Estimated by a model fitted to DFT

* Cu3Al (021)/PdGe (101) interface: ML-estimated r2SCAN+rVV10 work of separation 2.71 J/m²
* Pm-3m CsPbCl3(100) on I4/mmm SrO2(001): ML-estimated r2SCAN+rVV10 work of separation 0.38 J/m²
* ScB2 (11-20)/t-ZrO2 (001) interface: ML-estimated r2SCAN+rVV10 (remark: this method failed a lab check: work of separation) work of separation 1.94 J/m²
* Co2MnSn (111)/Ni2Si (101) interface: ML-estimated r2SCAN+rVV10 work of separation 4.44 J/m²
* Rb2SnCl6 (111)/Sc2O2S (0001) interface: ML-estimated r2SCAN+rVV10 work of separation 0.33 J/m²
* Fm-3m Ni(100) on Fm-3m ScN(100): ML-estimated r2SCAN+rVV10 (remark: this method failed a lab check: work of separation) work of separation 1.9 J/m²
* Sc (0001) on a BaO-terminated BaSnO3 (001) substrate: ML-estimated r2SCAN+rVV10 (remark: this method failed a lab check: a work of adhesion's change between two substrates) work of separation 1.5 J/m²
* PtSn2 (110)/Ir (100) interface: ML-estimated r2SCAN+rVV10 work of separation 3.42 J/m²
* Ir (111)/BaMg2Sb2 (10-11) interface: ML-estimated r2SCAN+rVV10 (remark: this method failed a lab check: work of separation) work of separation 1.95 J/m²
* W (110) on a CoSi (001) substrate: ML-estimated r2SCAN+rVV10 (remark: this method has passed no lab check, and failed one on pairs that react) work of separation 4.79 J/m²
* Cu6Sn5 (110)/GaP (110) interface: ML-estimated r2SCAN+rVV10 (remark: this method failed a lab check: work of separation) work of separation 1.16 J/m²
* TiGa3 (001)/CdZnTe2 (100) [zincblende (110)] interface: ML-estimated r2SCAN+rVV10 (remark: this method failed a lab check: work of separation) work of separation 1.15 J/m²
* P4/mmm MnPd(101) on F-43m ZnSe(110): ML-estimated r2SCAN+rVV10 (remark: this method failed a lab check: work of separation) work of separation 1.5 J/m²
* Pm-3m MgPd(110) on Pm-3m TiRe(110): ML-estimated r2SCAN+rVV10 work of separation 4.03 J/m²
* Pd (111)/BaS3 (001) interface: ML-estimated r2SCAN+rVV10 (remark: this method failed a lab check: work of separation) work of separation 1.84 J/m²
* Mo2N (001)/Cu2CdSnTe4 (001) interface: ML-estimated r2SCAN+rVV10 (remark: this method failed a lab check: work of separation) work of separation 1.92 J/m²
* NiSi2 (110)/Co2MnSi (110) interface: ML-estimated r2SCAN+rVV10 work of separation 4.03 J/m²
* Be (0001) on a quartz-type GeO2 (0001) substrate: ML-estimated r2SCAN+rVV10 (remark: this method failed a lab check: a work of adhesion's change between two substrates) work of separation 0.3 J/m²
* Hf (10-11)/BP (111)B interface: ML-estimated r2SCAN+rVV10 (remark: this method failed a lab check: work of separation) work of separation 4.1 J/m²
* F-43m BN(110) on R-3m NaHF2(11-20): ML-estimated r2SCAN+rVV10 work of separation 0.74 J/m²
* DyH2 (110)/TiO2 (110) [P4_2/mnm] interface: ML-estimated r2SCAN+rVV10 (remark: this method failed a lab check: work of separation) work of separation 1.88 J/m²
* Pm-3m ZrRu(110) on Fm-3m Ir2P(100): ML-estimated r2SCAN+rVV10 work of separation 5.17 J/m²
* Pm-3m CuAu3(110) on Pbca PdSe2(001): ML-estimated r2SCAN+rVV10 (remark: this method failed a lab check: work of separation) work of separation 1.17 J/m²
* Mo2GaC (0001)/ZrB12 (100) interface: ML-estimated r2SCAN+rVV10 work of separation 4.9 J/m²